# Approximate values from a learned model for possibly hypothetical materials

We ran ML-r2SCAN on HfV₂Ga₂Rh₃Au (space group #12) and found that its interband ε2 (3 eV) is 19.9.
When Cr₅BiN₄ (space group #87) is calculated with ML-r²SCAN+rVV10, the interband ε2 (3 eV) is 12.3.
We ran ML-r2SCAN on Si₅Ga₂Sn (space group #55) and found that its interband ε2 (3 eV) is 22.4.
When Sr4Zn5Ga15 (space group Im-3m) is calculated with ML-r2SCAN, the interband ε2 (3 eV) is 13.5.
We ran ML-r2SCAN on YIrSn (space group #12) and found that its interband ε2 (3 eV) is 13.8.
When RuPtGaMg (space group Pmmm) is calculated with ML-r2SCAN, the interband ε2 (3 eV) is 12.0.
We ran ML-r2SCAN on Cd₅GeAs₂ (space group #71) and found that its interband ε2 (3 eV) is 20.6.
We ran ML-r2SCAN on TiVHfIn (space group #216) and found that its interband ε2 (3 eV) is 18.4.
When YMgRh₄Al₂ (space group #166) is calculated with ML-r2SCAN, the interband ε2 (3 eV) is 10.8.
We ran ML-r2SCAN on Y2Rh4AuGa3 (space group P-4m2) and found that its interband ε2 (3 eV) is 11.7.
We ran ML-r2SCAN on Mg₄IrPtIn₂ (space group #187) and found that its interband ε2 (3 eV) is 9.5.
We ran ML-r2SCAN on WMnRuZn (space group #216) and found that its interband ε2 (3 eV) is 23.9.
When NbInMg₂ (space group #123) is calculated with ML-r2SCAN, the interband ε2 (3 eV) is 13.8.
We ran ML-r2SCAN on Nb₂AgIn (space group #123) and found that its interband ε2 (3 eV) is 17.1.
When La₂Co₂PdP₄ (space group #8) is calculated with ML-r2SCAN, the interband ε2 (3 eV) is 11.1.
When Ti₂WZn (space group #123) is calculated with ML-r2SCAN, the interband ε2 (3 eV) is 19.9.
When PdCuAuGa (space group #47) is calculated with ML-r2SCAN, the interband ε2 (3 eV) is 10.0.
When UAsSe (space group #129) is calculated with ML-r2SCAN, the interband ε2 (3 eV) is 7.74.
When Ba₃Sr₂Cd₂Au₄ (space group #164) is calculated with ML-r²SCAN+rVV10, the interband ε2 (3 eV) is 2.76.
We ran ML-r2SCAN on Mn4SiN2S (space group P-6m2) and found that its interband ε2 (3 eV) is 11.0.
When Sc₃Ge₈IrRh₄ (space group #119) is calculated with ML-r2SCAN, the interband ε2 (3 eV) is 16.3.
We ran ML-r2SCAN on Hf₅MgGa₄ (space group #123) and found that its interband ε2 (3 eV) is 15.5.
We ran ML-r2SCAN on Ta₃Si₄Ge₂ (space group #12) and found that its interband ε2 (3 eV) is 23.1.
When ZrPtGa (space group #189) is calculated with ML-r2SCAN, the interband ε2 (3 eV) is 17.8.
We ran ML-r2SCAN on Sc₆Co₂₃ (space group #225) and found that its interband ε2 (3 eV) is 16.3.
We ran ML-r2SCAN on Ba₅Pa₃O₁₂ (space group #189) and found that its interband ε2 (3 eV) is 0.343.
When Cr₃Fe₃Ru₉W (space group #1) is calculated with ML-r2SCAN, the interband ε2 (3 eV) is 26.9.
When In₂MgRh₃Ge₄ (space group #115) is calculated with ML-r2SCAN, the interband ε2 (3 eV) is 12.4.
When Nb₅Ru₆Pd (space group #65) is calculated with ML-r2SCAN, the interband ε2 (3 eV) is 32.3.
We ran ML-r²SCAN+rVV10 on Au2Ce2Bi2Se (space group I4/mmm) and found that its interband ε2 (3 eV) is 11.6.
When Mg₂LaGe₆ (space group #191) is calculated with ML-r2SCAN, the interband ε2 (3 eV) is 17.5.
We ran ML-r2SCAN on Ba6Sc5Sn9MoPd12 (space group P63mc) and found that its interband ε2 (3 eV) is 11.3.